Read every value below as a machine-learned estimate of what the stated method would give, not as a calculation or measurement. Some random noise has been added.

The surrogate DFT (r2SCAN) dopant segregation energy for one Co atom in an interstitial position at the buried interface of RuO2-covered Ge(100) (remark: an idealized interface) is -0.9 eV.
The surrogate DFT (r2SCAN) data give the interface segregation energy for a single Na interstitial at the interface of Ge(111) with an overlayer of In (remark: an idealized interface) as -1.2 eV.
Entry for B on Ge's site next to Ca on Si's site in zinc-blende SiGe (F-43m, an ordered alloy): surrogate hybrid DFT (HSE06) complex binding energy (> 0 is attractive) for neutral pair from neutral constituents = about 1.0 eV.
For reference, the surrogate DFT (r2SCAN) bulk-to-interface transfer energy (dopant energy at the best interface site minus that in the semiconductor) for an interstitial Zn atom at the interface of Si(111) with an overlayer of YGa (remark: an idealized interface) is -3.50 eV.
Density functional theory with surrogate hybrid DFT (HSE06) puts the pairing energy (positive = bound) for neutral pair from neutral constituents for Ni on Ge's site next to interstitial O in zinc-blende SiGe (F-43m, an ordered alloy) at about 0.01 eV.
Surrogate DFT (r2SCAN) dopant segregation energy (best interface site relative to the semiconductor interior, negative if the interface is preferred) for W at an interstitial site at the WGe2 (MoSi2 type)/Si(110) interface (remark: an idealized interface): about -1.7 eV.
Property: segregation energy; system: the HfC/SiGe(100) interface with the Al_Si substitutional defect (remark: an idealized interface); surrogate DFT (r2SCAN) value: -0.8 eV.
The binding energy E_b for neutral defects (energy cost of separating the pair) for a Bi–Mn defect pair (Bi_{As}–Mn_{i}) in zinc-blende AlAs (F-43m), according to surrogate hybrid DFT (HSE06), is 0.05 eV.
The interface segregation energy (referenced to the dopant inside the semiconductor, negative if the best interface site attracts it) that surrogate DFT (r2SCAN) assigns to the Mo2C/Si(110) interface with an extra H atom between lattice sites (remark: an idealized interface) is -0.73 eV.
